Estimated by a model fitted to DFT

According to ML-predicted r2SCAN+rVV10, tetragonal BaZrN$_2$(001) with a rhombohedral Ti$_8$C$_5$(01$\bar{1}$2) overlayer (remark: this method failed a lab check: work of separation) has an interfacial work of separation of 1.47 J/m². At the ML-predicted r2SCAN+rVV10 level, tetragonal ZnSnAs$_2$(100) with a tetragonal BaWO$_4$(001) overlayer shows an interfacial work of separation of 0.75 J/m². According to ML-predicted r2SCAN+rVV10, tetragonal CuInS$_2$(110) with an orthorhombic AuSn$_4$(010) overlayer (remark: this method failed a lab check: work of separation) has an interfacial work of separation of 0.65 J/m². At the ML-predicted r2SCAN+rVV10 level, tetragonal Th$_2$N$_2$Te(103) with a hexagonal YSi$_2$(10$\bar{1}$0) overlayer (remark: this method failed a lab check: work of separation) shows an interfacial work of separation of 1.08 J/m².